Estimated by a model fitted to DFT

| compound | theory | remark | work of separation [J/m²] |
|---|---|---|---|
| MoSi2-type TaNi2(110)/tetragonal WO3(001) | estimated r2SCAN+rVV10 | this method failed a lab check: work of separation | 1.44 |
| tetragonal TiH2(101)/hcp Tl(10-11) | estimated r2SCAN+rVV10 | - | 0.94 |
| tetragonal TiAl3(101)/tetragonal Nb5Se4(110) | estimated r2SCAN+rVV10 | - | 1.86 |
| I4/mcm TiSb2(112) on P-3m1 SnS2(0001) | estimated r2SCAN+rVV10 | this method failed a lab check: work of separation | 0.61 |
| tetragonal W2B(101)/MAX-phase Ti2GaN(10-11) | estimated r2SCAN+rVV10 | - | 3.82 |
| cubic NbC(100)/tetragonal BaS3(001) | estimated r2SCAN+rVV10 | this method failed a lab check: work of separation | 0.73 |
| I-42d ZnSiAs2(110) on P-4m2 InGaP2(100) [zincblende (110)] | estimated r2SCAN+rVV10 | - | 1.8 |
| hexagonal WB2(0001)/CsCl-type YbIn(100) | estimated r2SCAN+rVV10 | - | 3.32 |
| monoclinic MgWO4(010)/tetragonal Ca4Sb2O(001) | estimated r2SCAN+rVV10 | - | 0.89 |
| B2 TiRe(100)/cubic Si(100) | estimated r2SCAN+rVV10 | this method failed a lab check: work of separation | 5.15 |
| hexagonal TaS2(0001)/cubic GaSb(111)A | estimated r2SCAN+rVV10 | this method failed a lab check: work of separation | 0.61 |
| hexagonal ZrB2(0001)/fcc Pt(110) | estimated r2SCAN+rVV10 | - | 6.27 |
| B2 HoRh(110)/L12 VIr3(110) | estimated r2SCAN+rVV10 | - | 4.3 |
| B2 YAg(110)/monoclinic As2Se3(010) | estimated r2SCAN+rVV10 | this method failed a lab check: work of separation | 2.3 |
| bcc W(100)/orthorhombic NiGe(001) | estimated r2SCAN+rVV10 | - | 4.24 |
| C2/m Ni3Sn4(001) on Fm-3m AcH2(110) | estimated r2SCAN+rVV10 | - | 1.56 |